Machine-learning estimates, not calculations

[estimated r²SCAN+rVV10] Ni3P (110) deposited on TiSi (110): work of separation per unit area = 2.98 J/m2
[estimated r²SCAN+rVV10] Ru (0001) deposited on TaB2 (0001): work of separation per unit area = 5.89 J/m2
[estimated r²SCAN+rVV10] LaGa2 (10-12) deposited on LiPb (10-11): work of separation per unit area = 1.49 J/m2
[estimated r²SCAN+rVV10] Ta (110)/C49-type HfSi2 (101) (remark: this method has passed no lab check, and failed one on pairs that react): interface separation energy = 4.06 J/m2
[estimated r²SCAN+rVV10] P6/mmm ZrB2(0001) on P63/mmc NbSe2(0001): work of separation per unit area = 2.84 J/m2
[estimated r²SCAN+rVV10] ZrTe (10-10) deposited on SnTe (110) (remark: this method failed a lab check: work of separation): work of separation per unit area = 0.39 J/m2
[estimated r²SCAN+rVV10] Cu15Si4 (100) deposited on MgAu (110): work of separation per unit area = 2.3 J/m2
[estimated r²SCAN+rVV10] TiIr3 (100) deposited on VTc (110): work of separation per unit area = 5.83 J/m2
[estimated r²SCAN+rVV10] WSe2 (0001) deposited on LaSeF (10-12): work of separation per unit area = 0.39 J/m2
[estimated r²SCAN+rVV10] Ru (10-10) deposited on ThSe2 (101) (remark: this method failed a lab check: work of separation): work of separation per unit area = 2.44 J/m2
[estimated r²SCAN+rVV10] Pb(111) on LiCl(001) (rock salt structure) (remark: this method failed a lab check: a work of adhesion's change between two substrates): interface separation energy = 0.27 J/m2
[estimated r²SCAN+rVV10] NdGa2 (10-12) deposited on Pt2Si (112): work of separation per unit area = 2.92 J/m2
[estimated r²SCAN+rVV10] Co2Si (101) deposited on SrO2 (001) (remark: this method failed a lab check: work of separation): work of separation per unit area = 3.02 J/m2
[estimated r²SCAN+rVV10] LaGa2 (0001) deposited on Tm (0001): work of separation per unit area = 2.95 J/m2
[estimated r²SCAN+rVV10] P-62m Pd2Ge(10-10) on Fm-3m KBr(110) (remark: this method failed a lab check: work of separation): work of separation per unit area = 0.6 J/m2
[estimated r²SCAN+rVV10] TiRe (100) deposited on LaPt2 (111): work of separation per unit area = 3.73 J/m2